To the reader: each result here is what a machine-learned model estimates the named functional would give, not a calculation or measurement. Some random noise has been added.

Density functional theory with ML-predicted HSE06 puts the pair binding strength (energy by which the neutral pair lies below its separate neutral constituents) for interstitial Pd directly beside interstitial Mo in germanium at 0.9 eV.
The short answer is that the ML-predicted HSE06 neutral-interstitial binding energy for one Pd atom in an interstitial position held at a dopant-vacancy complex of composition ZnV in Si (Fd-3m) is 3.5 eV.
Entry for a single Li interstitial held at a vacancy with two Sn on neighbouring lattice sites in germanium (remark: all defects neutral): ML-predicted HSE06 binding energy of the added interstitial = 0.7 eV.
The ML-predicted HSE06 functional places the binding energy (separated minus paired, all defects neutral) for substitutional Cd on the Si site and Be substituting for Si side by side in SiGe (F-43m) at 1.09 eV.
Here the pair binding energy (neutral charge states, negative if unbound) for Mo at an interstitial site and a substitutional Sr atom on neighbouring sites in germanium is given by ML-predicted HSE06 as 1.9 eV.
Here the defect-defect binding energy for the nearest-neighbour pair of a substitutional Pd atom and substitutional N on the Si site in silicon (remark: all defects neutral) is given by ML-predicted HSE06 as 2.1 eV.
For the Sb4V cluster in Si (Fd-3m) with an extra S atom between lattice sites attached, the trapping energy (energy released when the neutral cluster binds one more neutral interstitial) expected from ML-predicted HSE06 is 0.37 eV.
Density functional theory with ML-predicted HSE06 puts the cumulative binding energy for a vacant site bordered by one As and two Ga in substitutional positions in germanium (remark: all defects neutral) at 2.5 eV.
Using ML-predicted HSE06, we find that the binding energy of the added interstitial for a single Ag interstitial held at the BV complex in germanium (remark: all defects neutral) is 4.08 eV.
